# Output of a DFT surrogate for known or invented materials

Task: estimate the ML-r²SCAN+rVV10 result for orthorhombic Ca11SnSb9 (Iba2).
Answer: total solar absorptance of an opaque surface 64.5 %

Task: estimate the ML-r2SCAN result for NdCu3Pt3W3 (P-3m1).
Answer: total solar absorptance of an opaque surface 40.0 %